Output of a DFT surrogate for materials that may not exist (not simulated directly)

ML-r2SCAN+rVV10 with HSE06 band edges predicts that the Nb (110)–single-layer SnO interface (remark: this method failed a lab check) has an n-SBH of 1.61 eV.
ML-r2SCAN+rVV10 with HSE06 band edges predicts that monolayer BiOCl on TiN(110) (remark: this method failed a lab check) has an n-SBH of -0.41 eV.